Estimates for ideal, clean interfaces

crystal  theory  work of interfacial separation [J/m²]
Cu3Au(100) on a TiIr3(100) substrate  ML-estimated r2SCAN+rVV10  5.23
Fm-3m PbTe(100) on F-43m GaN(100)  ML-estimated r2SCAN+rVV10  2.06
PtGe(011) on a V5Si3(110) substrate  ML-estimated r2SCAN+rVV10  3.45
Zr(10-10) on a MoB(001) substrate  ML-estimated r2SCAN+rVV10  4.58